Surrogate-model predictions for materials that may not exist

* InGaN2 (010) (Pmc21) [wurtzite (10-10)]/sodium chloride (100) (Fm-3m) heterojunction: ML-r²SCAN+rVV10 with HSE06 band edges valence band lineup (film measured from the substrate) 2.70 eV
* V3FeZn4 (space group P4bm), (100) surface: ML-DFT-r2SCAN γ_surf 1.89 J/m2
* CuAuTe (space group F-43m), (310) surface: ML-DFT-r2SCAN workfunction 4.86 eV
* film of V3Pd on Ga2AsP (001): ML-r²SCAN with HSE06 band edges (remark: this method failed a lab check) φ_Bn 1.05 eV
* (NH4)2PtI6 (space group Fm-3m), (111) surface: ML-r²SCAN+rVV10 ionization potential 5.63 eV
* KYPt2(111) (space group P4/mmm): ML-DFT-r2SCAN workfunction 2.76 eV
* non-crystalline ITZO (Sn:In:Zn = 47:47:6): ML-DFT-r2SCAN (remark: a learned potential made the glass) low-frequency dielectric constant 15.5
* non-crystalline boron germanium lanthanum oxide (B0.62Ge0.31La0.07O1.655): ML-r²SCAN+rVV10 (remark: a learned potential made the glass) energy of formation from the elements -2.33 eV atom⁻¹
* non-crystalline Te-Si-Sn (21 at.% Si and 13 at.% Sn, balance Te): ML-r²SCAN+rVV10 (remark: a learned potential made the glass) energy of formation from the elements -0.01 eV atom⁻¹
* CsHf2As3(0001) (space group P-3m1): ML-r²SCAN+rVV10 γ_surf 0.51 J/m2
* Ir(111) on Mg-ended KMgF3(001) (cubic perovskite structure): ML-r²SCAN+rVV10 (remark: this method failed a lab check) interfacial work of separation 0.57 J/m2
* Ba3Sr3Hf4Ti2N12 (space group P21/c): ML-r²SCANh (remark: without LO-TO splitting) maximum zone-center phonon frequency (no LO-TO splitting) 865 cm^-1
* amorphous Si55Al45 oxynitride with 8% N: ML-DFT-r2SCAN (remark: a learned potential made the glass) predicted E_g (with band tails) 3.96 eV
* AgMg (110)/strontium fluoride (111): ML-r²SCAN+rVV10 (remark: this method failed a lab check) interfacial work of separation 0.51 J/m2
* film of Zr3Sb on a-Al2O3: ML-DFT-r2SCAN (remark: a learned potential made the glass) ideal work of separation with unrelaxed surfaces 1.72 J/m2
* film of TiNiGa on InGaAs2 (110): ML-DFT-r2SCAN interfacial energy γ 0.80 J/m2
* lead (111) (Fm-3m) contact on Ba3Nb2O8 (0001) (R-3m): ML-r²SCAN+rVV10 with HSE06 band edges (remark: this method failed a lab check) φ_Bn 2.57 eV
* Sr0.5Ca0.5SnO3/Ba0.5Pb0.5ZrO3, pseudomorphic on SrZr0.75Sn0.25O3(001): an ML model of a dielectric-dependent hybrid+SOC (remark: this method failed a lab check) conduction band lineup (second layer measured from the first layer) 1.14 eV
* β-(Al0.75In0.25)2O3/β-Ga2O3, pseudomorphic on β-In0.25Ga1.75O3(−201): an ML model of a dielectric-dependent hybrid+SOC (remark: this method failed a lab check) valence band lineup (first layer measured from the second layer) -0.14 eV
* Ba2In4GaAl3 (space group P-4m2): ML-DFT-r2SCAN ΔE_f -0.39 eV atom⁻¹
* Ca4Al6O13 (space group I-43m), N replacing O (N_O): ML-DFT-HSE06 (remark: further charges may be stable) acceptor level (0/-) above E_v 3.37 eV
* amorphous SiO2/HfO2 with an oxide layer of 75% Dy and 25% C: ML-DFT-r2SCAN (remark: a learned potential made the glass; this method failed a lab check; the HfO2 is largely crystalline) ΔVt -0.379 V
* CaY3Pd2 (space group Pmc21): ML-DFT-r2SCAN bulk modulus K 57 GPa
* amorphous Zr68Al21Si11 oxide: ML-r²SCAN+rVV10 (remark: a learned potential made the glass) Young modulus 133 GPa